Surrogate-model predictions

monoclinic HfO2 in P21/c, Hf on O's site next to Si on Hf's site
functional: ML-estimated HSE
remark: shallow levels aren't counted
transition level above valence band (+4/+2): 3.08 eV